Estimates for ideal, clean interfaces

At the estimated r2SCAN+rVV10 level, a Cr5B3 (101)/Si (110) junction (remark: this method failed a lab check: work of separation) shows a work of separation of 4.22 J/m². At the estimated r2SCAN+rVV10 level, a SnNb2O6 (100)/WS2 (0001) junction shows a work of separation of 0.22 J/m². At the estimated r2SCAN+rVV10 level, the Pt (001)–RuB2 (210) interface (remark: this method has passed no lab check, and failed one on pairs that react) shows a work of separation of 4.39 J/m². At the estimated r2SCAN+rVV10 level, P63/mmc MoTe2(0001) on P-4m2 CdZnTe2(112) [zincblende (110)] shows a work of separation of 0.23 J/m². According to estimated r2SCAN+rVV10, R-3c GaF3(01-12) on R-3m MgCN2(01-12) has a work of separation of 0.77 J/m². According to estimated r2SCAN+rVV10, a PdGa (110)/ZrIr3 (111) junction has a work of separation of 3.51 J/m². At the estimated r2SCAN+rVV10 level, a MoSi2 (001)/ZrTe3 (001) junction shows a work of separation of 0.89 J/m². According to estimated r2SCAN+rVV10, a BaAg2 (011)/cubic CdS (110) junction (remark: this method failed a lab check: work of separation) has a work of separation of 1.07 J/m². At the estimated r2SCAN+rVV10 level, a Mo2C (101)/Nb3Pt (111) junction shows a work of separation of 5.23 J/m². At the estimated r2SCAN+rVV10 level, a Ti3Al (10-10)/SrIn2P2 (0001) junction (remark: this method failed a lab check: work of separation) shows a work of separation of 2.65 J/m². At the estimated r2SCAN+rVV10 level, a TaB (001)/SrSn2As2 (0001) junction shows a work of separation of 1.59 J/m². At the estimated r2SCAN+rVV10 level, a ZnP2 (001)/PrN (100) junction shows a work of separation of 1.11 J/m². According to estimated r2SCAN+rVV10, an YZn (100)/PtGe2 (010) junction has a work of separation of 2.91 J/m². At the estimated r2SCAN+rVV10 level, a CoB (001)/Cu3PSe4 (110) junction (remark: this method failed a lab check: work of separation) shows a work of separation of 2.14 J/m². At the estimated r2SCAN+rVV10 level, a V3Si (100)/TaON (11-1) junction (remark: this method failed a lab check: work of separation) shows a work of separation of 2.62 J/m². At the estimated r2SCAN+rVV10 level, Fm-3m LiF(100) on I-42m Cu2CdGeTe4(001) shows a work of separation of 0.24 J/m².